Estimates, from a fitted model

Columns: ML-estimated electronic permittivity; ML-estimated thermal conductivity [W/m·K]; ML-estimated energy gap [eV]; ML-estimated Debye temperature θ_D [kelvins]
PtBr2 (C2/c) = 5.9, 3.6, 1.84, 121
PtK2Ge3O9 = 3.26, 2.6, 2.83, 371
Cd0.4Hg0.6F2 = 2.74, 1.4, 4.63, 215
potassium titanium manganese oxide K2Ti3Mn2O9 = 4.07, 2.2, 2.28, 458
thulium bromide TmBr3 (No. 148) = 3.42, 1.4, 5.07, 139
indium mercury antimonide InHg3Sb3 = 21.9, 1.7, 0.31, 144
Ba1.4Sr0.6Mg2Fe12O22 = 4.82, 4.6, 2.02, 489
cadmium zinc arsenide Cd0.91Zn0.09As2 = 11.1, 1.8, 0.98, 219
rubidium strontium oxide Rb2Sr3O4 = 3.10, 1.7, 4.26, 295
AgNdSe2 = 8.0, 0.9, 1.65, 210
AsPTeSe2 = 12.6, 1.0, 1.28, 176
cadmium zinc arsenide Cd0.93Zn0.07As2 (No. 98) = 11.5, 2.1, 1.01, 216
Mg4P6O19 = 2.50, 5.2, 8.58, 651
scandium tantalum oxide Sc11Ta3O24 = 4.43, 2.4, 4.61, 569
strontium zirconium titanium oxide SrZr0.9Ti0.1O3 = 4.23, 3.9, 4.55, 543
thallium vanadium selenide Tl2V9Se11 = 11.5, 1.8, 0.38, 246
BaMn2Fe3O9 = 5.5, 3.4, 1.46, 458
GeP2S6 = 5.2, 2.8, 2.78, 204
lutetium bromide LuBr3 = 3.45, 1.5, 5.25, 136
NdMgAsO = 7.3, 4.2, 1.99, 365
Ir2F2.4Cl3.6 = 4.74, 3.9, 2.10, 195
SrPrGaO4 (I4/mmm) = 4.09, 3.0, 4.62, 464
Cr0.1Xe0.9F2 = 3.28, 1.2, 2.58, 144
La3Mn7O19P3Te6 = 4.52, 1.5, 2.67, 307